## NaLi5Zn3S6 [P31m], native S interstitial
ML-r2SCAN+rVV10 with HSE06 band edges results
remark: further charges may be stable
ε(0/-1) − Ev: 2.49 eV

## InxGa1−xAs (x = 0.0625)/InxAl1−xAs (x = 0.125) heterostructure, coherently strained to (001)-oriented InP
ML-HSE06 + spin-orbit coupling results
remark: this method failed a lab check
conduction-band edge of In0.125Al0.875As above that of In0.0625Ga0.9375As: 0.55 eV

## InAs/In0.3125Al0.125Ga0.5625As0.25Sb0.75 heterostructure, coherently strained to (001)-oriented ZnTe
ML-HSE06 + spin-orbit coupling results
remark: this method failed a lab check
conduction-band edge of In0.3125Al0.125Ga0.5625As0.25Sb0.75 above that of InAs: 0.72 eV

## Ba7NaAl4N9 [P-1]
ML-r2SCAN meta-GGA results
remark: without LO-TO splitting
highest optical phonon frequency at Γ: 690 cm-1